* P213 RhSi(110) on Pnma SrHfO3(001): ML-r2SCAN+rVV10 (remark: this method failed a lab check) work of separation 1.67 J/m²
* Ag(111) [Fm-3m]/PrH2(111) [Fm-3m] interface: ML-r2SCAN+rVV10 (remark: this method failed a lab check) work of separation 1.56 J/m²